Machine-learning estimates, not calculations

Calculations on a complex of a C_Hf substitution and niobium in place of one hafnium atom in HfO2 [Pca21] with ML-estimated HSE06 (remark: shallow levels aren't counted) yield a transition level above valence band (+1/0) of 4.02 eV.